Surrogate-model predictions

| Compound | Symmetry | Case | Theory | Binding energy Eb (isolated defects minus complex) for (Hf_Ga–Lu_Ga)^• formed from Hf_Ga^• + Lu_Ga^× [eV] |
|---|---|---|---|---|
| InGaZnO4 (IGZO) | No. 10 | Lu_Ga-Hf_Ga pair, ordered alloy | ML-hybrid DFT (HSE06) | 0.16 |